compound, method, remark, electron barrier [eV]
film of hexagonal NbN(10-11) on B1 LuN(100), ML-r2SCAN+rVV10 with HSE06 band edges, this method failed a lab check, -0.18
Al-terminated LiAlO2(101) (γ-LiAlO2 structure)/Tl(0001) interface, ML-r2SCAN+rVV10 with HSE06 band edges, -, 2.82